# Values estimated by a neural network for materials that may not exist (not first-principles results)

* a-Ge30S6Sc38Se26: ML-DFT-r2SCAN (remark: a learned potential made the glass) low-frequency dielectric constant 20.1
* a-Sb36Si8Te56: ML-DFT-r2SCAN (remark: a learned potential made the glass) low-frequency dielectric constant 31.4
* a-Ge0.38Zr0.26Al0.25B0.11OxNy (N/(N+O) = 0.44): ML-DFT-r2SCAN (remark: a learned potential made the glass) low-frequency dielectric constant 13.8
* a-La0.74Hf0.16Ta0.1O1.68: ML-DFT-r2SCAN (remark: a learned potential made the glass) low-frequency dielectric constant 24.8
* a-Al0.75Hf0.25OxNy (N/(N+O) = 0.37): ML-DFT-r2SCAN (remark: a learned potential made the glass) low-frequency dielectric constant 12.6
* a-Al0.49Si0.3Ti0.13Ge0.08O1.755: ML-DFT-r2SCAN (remark: a learned potential made the glass) low-frequency dielectric constant 7.6
* melt-quenched amorphous niobium lanthanum oxide (La/(Nb+La) = 0.35): ML-DFT-r2SCAN (remark: a learned potential made the glass) low-frequency dielectric constant 22.6
* a-B0.6Si0.37Sr0.03O1.67: ML-DFT-r2SCAN (remark: a learned potential made the glass) low-frequency dielectric constant 3.88
* a-Al0.58Ge0.36Mg0.06O1.65: ML-DFT-r2SCAN (remark: a learned potential made the glass) low-frequency dielectric constant 8.8
* amorphous Ge18Sn4Se78: ML-DFT-r2SCAN (remark: a learned potential made the glass) low-frequency dielectric constant 8.5
* a-Hf0.46Al0.39Y0.15OxNy (N/(N+O) = 0.37): ML-DFT-r2SCAN (remark: a learned potential made the glass) low-frequency dielectric constant 17.4
* amorphous Si80Ca20 oxynitride with 6% N: ML-DFT-r2SCAN (remark: a learned potential made the glass) low-frequency dielectric constant 5.95
* a-As24In11Se56Si9: ML-DFT-r2SCAN (remark: a learned potential made the glass) low-frequency dielectric constant 11.8
* a-Si0.66Al0.34OxNy (N/(N+O) = 0.37): ML-DFT-r2SCAN (remark: a learned potential made the glass) low-frequency dielectric constant 7.02
* a-Nb0.74Si0.26O2.37: ML-DFT-r2SCAN (remark: a learned potential made the glass) low-frequency dielectric constant 15.3
* a-As28S48Sn24: ML-DFT-r2SCAN (remark: a learned potential made the glass) low-frequency dielectric constant 19.1